These notes report only estimates from a machine-learned model of what the named methods would give, not calculations or measurements. Some random noise has been added.

ML-predicted r²SCAN segregation energy (dopant energy at the best interface site minus that inside the semiconductor) for the HfGe/Si (001) interface with one N atom in place of a host Si atom (remark: an idealized interface): about -2.2 eV.
ML-predicted r2SCAN+rVV10 relaxed work of separation for Au (111) bonded to TiO2-terminated cubic perovskite-structured SrTiO3 (001) with N impurities at 2.2e14 cm⁻² in between (remark: this method failed a lab check: a work of adhesion's change between two substrates): about 1.2 J/m2.
Within ML-predicted HSE06, the association energy (energy released on pairing) for neutral pair from neutral constituents for the C_i-Cr_i associate in diamond cubic silicon (Fd-3m) comes to 1.5 eV.
The ML-predicted HSE06 prediction for the E_bind (positive if bound) for neutral defects of S on O's site next to interstitial S in ZrSiO4 (I41/amd) is about 0.95 eV.
Checked the ML-predicted r²SCAN segregation energy (best interface site versus semiconductor bulk, negative values favour pile-up) for the Lu/SiGe (001) heterointerface hosting a single As atom replacing Si (remark: an idealized interface) and got -1.9 eV.
With the ML-predicted r²SCAN functional, the work of separation (relaxed, with the impurity staying on whichever surface gives the lower energy) for the CuZn (110)/rhombohedral MoB2-structured MoB2 (01-12) stack with 1.1e15 S atoms per square centimetre between the layers (remark: not checked against measurements) works out to 1.0 J/m2.
The short answer is that the ML-predicted HSE06 binding energy (neutral pair from neutral constituents, > 0 is attractive) for the Ag_Ge–Be_Ge center in α-germanium is about 0.6 eV.
ML-predicted HSE06 predicts the binding energy (positive if they attract) (between neutral defects) for the manganese-manganese pair (Mn_B–Mn_i) in c-boron nitride to be about 1.32 eV.
The ML-predicted HSE06 value of the binding energy Eb (energy released on pairing) for neutral defects for F on O's site next to interstitial C in bixbyite In2O3 (Ia-3) is 0.1 eV.
For the binding energy (positive if they attract) (between neutral defects) of a vanadium-on-germanium substitution neighboring a nitrogen-on-oxygen substitution in α-quartz GeO$_2$, ML-predicted HSE06 yields 3.54 eV.
The predicted binding energy (energy released on pairing) for neutral pair from neutral constituents for a vacancy of N next to Ag on Al's site in wurtzite AlN (P63mc), using ML-predicted HSE06, is about 6.34 eV.
For the interface between Rh (001) and spinel-structured ZnGa2O4 (001) containing S at a coverage of 0.90 ML (remark: this method failed a lab check: a work of adhesion's change between two substrates), the ML-predicted r2SCAN+rVV10 relaxed work of separation (cost per unit area of detaching the film, with the impurity on the more favourable face) is 0.69 J/m2.
